Machine-learning estimates, not calculations

We ran ML-HSE06 on a Hf–Sc defect pair (Hf(B)–Sc(B)) in h-BN (space group P63/mmc) and found that its binding energy E_b for Fermi level at the conduction band minimum (positive = bound) is 0.74 eV. We ran ML-predicted r2SCAN on migration of the Lu(Al)–V(Al) pair in Al2O3 (space group R-3c) (corundum, triply negative) and found that its migration barrier is 2.68 eV. When F on C's site next to interstitial Fe in 4H-SiC (space group P63mc) is calculated with ML-estimated HSE06, the binding energy E_b for neutral defects (positive = bound) is 1.96 eV. We ran ML-predicted HSE06 on In on Al's site next to Re on Al's site in wurtzite AlN (space group P63mc) and found that its binding energy E_b for (In(Al)-Re(Al))¹⁺ formed from In(Al)⁰ + Re(Al)¹⁺ (positive = bound) is 0.05 eV. When a Fe–N defect pair (Fe(i)–N(i)) in diamond cubic Si (space group Fd-3m) is calculated with estimated HSE06, the binding energy E_b for (Fe(i)-N(i))⁰ formed from Fe(i)⁰ + N(i)⁰ (positive = bound) is 1.46 eV. When a N–N defect pair (N(Ga)–N(i)) in wurtzite GaN is calculated with ML-estimated HSE06 (remark: shallow levels aren't counted), the (3+/2+) level relative to the valence band maximum is 0.03 eV. We ran estimated r2SCAN on Co migration by the interstitial mechanism in La2O3 (space group P-3m1) (hexagonal, charge +3) and found that its migration barrier is 1.71 eV. When a Hf–Sr defect pair (Hf(Mo)–Sr(Mo)) in molybdenite (MoS2) (space group P63/mmc) is calculated with surrogate HSE06, the binding energy E_b for Fermi level at the conduction band minimum (positive = bound) is -1.09 eV. When migration of the As interstitial in CaF2 (space group Fm-3m) (fluorite-type, singly negative) is calculated with ML-r2SCAN, the migration barrier is 0.71 eV. We ran ML-HSE06 on a H–Na defect pair (H(i)–Na(i)) in HfO4Zr (space group Pc) (ordered alloy) (remark: shallow levels aren't counted) and found that its (2+/0) level relative to the valence band maximum is 3.76 eV. We ran ML-estimated HSE06 on a Mn–F defect pair (Mn(Hf)–F(i)) in monoclinic HfO2 and found that its binding energy E_b for (Mn(Hf)-F(i))⁰ formed from Mn(Hf)⁰ + F(i)⁰ (positive = bound) is 0.79 eV. We ran ML-predicted r2SCAN on migration of the Al interstitial in C (space group Fd-3m) (diamond-cubic, singly negative) and found that its migration barrier is 3.15 eV. We ran ML-r2SCAN on migration of the S(Ti)–V(Ti) pair in Ti (space group P63/mmc) (hcp) and found that its migration barrier is 1.17 eV. We ran surrogate HSE06 on Ge on In's site next to Ti on In's site in zinc-blende InP (space group F-43m) (remark: shallow levels aren't counted) and found that its (2+/1+) level relative to the valence band maximum is 0.76 eV. When an Ag–F defect pair (Ag(Ge)–F(O)) in quartz-type GeO2 is calculated with ML-predicted HSE06, the binding energy E_b for (Ag(Ge)-F(O))¹⁻ formed from Ag(Ge)²⁻ + F(O)¹⁺ (positive = bound) is 2.96 eV. We ran ML-HSE06 on a Sn–Sn defect pair (Sn(Si)–Sn(Si)) in beta-N4Si3 (remark: shallow levels aren't counted) and found that its (2-/4-) level relative to the valence band maximum is 4.98 eV.